Predictions of a model fitted to DFT for materials that may not exist.

YLi₃As₂(011̄1) surface (#164) by ML-DFT-r2SCAN → E_surf 0.7 J/m²
ZrN(0001) surface (#187) by ML-DFT-r2SCAN → WF 4.7 eV
Hf2SnSi (P21/m) by ML-DFT-r2SCAN → estimated band gap E_g 0.0 eV
AlNiLa₂O₆ (#12) by ML-r²SCAN+U → shear modulus of elasticity 79 GPa